Estimated by a model fitted to DFT

film of Sr (111) on ReB2 (10−10) | ML-estimated r2SCAN+rVV10 (remark: this method has passed no lab check, and failed one on pairs that react) | separation work: 2.5 J m-2
P63/mmc LiO (0001)/Fm-3m NaF (100) | ML-estimated r2SCAN+rVV10 | ideal work of separation (W_sep): 0.7 J m-2